Estimated by a model fitted to DFT

zinc oxide, diffusion of Zn-site Ge via Zn vacancies, q=0 by ML-predicted HSE06 → migration barrier 1.77 eV
YF3 [Pnma], Sn migration by the interstitial mechanism, orthorhombic, charge +2 by surrogate HSE06 → migration barrier 1.48 eV
beryllium oxide [P6_3mc], P interstitial migration, wurtzite, q=+3 by ML-estimated r²SCAN → migration barrier 2.41 eV
magnesium oxide, Ge interstitial migration, q=+4 by surrogate r²SCAN → migration barrier 2.39 eV
titanium disilicide [Fddd], O interstitial migration, C54 by ML-predicted r²SCAN → migration barrier 1.06 eV
lithium tantalate [R3c], diffusion of O-site Se via O vacancies, rhombohedral, q=0 by surrogate HSE06 → migration barrier 3.55 eV
silicon carbide [P6_3mc], diffusion of Si-site Lu via Si vacancies, 4H, q=+3 by surrogate r²SCAN → migration barrier 4.94 eV
SiO2 [P3221], Te migration by the interstitial mechanism, α-quartz, charge +2 by ML-r²SCAN → migration barrier 0.53 eV
Al2O3 [C2/m], Mo migration by the interstitial mechanism, θ-phase, charge 0 by ML-estimated r²SCAN → migration barrier 0.48 eV
zirconia [P2_1/c], Fe interstitial migration, monoclinic, q=+4 by surrogate HSE06 → migration barrier 2.73 eV
GaAs [F-43m], Te migration by the vacancy mechanism, zinc-blende, on As's site, paired with a vacancy of As, charge 0 by surrogate HSE06 → migration barrier 2.96 eV
CaF2 [Fm-3m], Br migration by the interstitial mechanism, fluorite-type, charge -1 by ML-estimated r²SCAN → migration barrier 1.34 eV
zinc telluride, Sn interstitial migration, q=+4 by ML-estimated HSE06 → migration barrier 1.55 eV
cobalt [P6_3/mmc], diffusion of Co-site As via Co vacancies, hcp by surrogate r²SCAN → migration barrier 0.8 eV
zirconium nitride [Fm-3m], diffusion of N-site Br via N vacancies, rock-salt by ML-estimated r²SCAN → migration barrier 3.49 eV
zirconium silicate [I4_1/amd], Sc interstitial migration, zircon-type, q=+3 by ML-estimated r²SCAN → migration barrier 0.56 eV
SnO2 [P42/mnm], As migration by the vacancy mechanism, rutile, on O's site, paired with a vacancy of O, charge +1 by ML-HSE06 → migration barrier 2.62 eV
aluminum arsenide, diffusion of As-site C via As vacancies, q=-2 by ML-estimated r²SCAN → migration barrier 2.55 eV
silicon, N interstitial migration, q=0 by ML-predicted r²SCAN → migration barrier 1 eV
silver, diffusion of Ag-site Mo via Ag vacancies by ML-estimated r²SCAN → migration barrier 0.71 eV
GeO2 [P3121], As migration by the interstitial mechanism, α-quartz, charge +1 by ML-estimated r²SCAN → migration barrier 0.82 eV
cuprous oxide [Pn-3m], Zn interstitial migration, cuprite, q=+2 by ML-estimated HSE06 → migration barrier 0.36 eV
gallium oxide [C2/m], W interstitial migration, β-phase, q=+3 by ML-r²SCAN → migration barrier 1.43 eV
silicon nitride [P6_3/m], Ti interstitial migration, β-phase, q=0 by ML-estimated r²SCAN → migration barrier 0.62 eV
hafnium oxide [P2_1/c], W interstitial migration, monoclinic, q=+6 by ML-predicted r²SCAN → migration barrier 2.45 eV
gallium phosphide, diffusion of P-site N via P vacancies, q=-3 by surrogate HSE06 → migration barrier 2.82 eV
CoSi2 [Fm-3m], Cd migration by the vacancy mechanism, fluorite-type, on Si's site, paired with a vacancy of Si by estimated r²SCAN → migration barrier 1.92 eV
lanthanum aluminate [R-3c], Si interstitial migration, rhombohedral, q=+4 by ML-estimated r²SCAN → migration barrier 2.14 eV
nickel, diffusion of Ni-site B via Ni vacancies by surrogate r²SCAN → migration barrier 1.17 eV
TiO2 [P42/mnm], Mn migration by the interstitial mechanism, rutile, charge 0 by ML-estimated HSE06 → migration barrier 0.91 eV
SnO [P4/nmm], vanadium migration by the interstitial mechanism, tetragonal, charge +2 by estimated HSE06 → migration barrier 0.94 eV
carbon [Fd-3m], Pt interstitial migration, diamond-cubic, q=+2 by ML-predicted r²SCAN → migration barrier 3.58 eV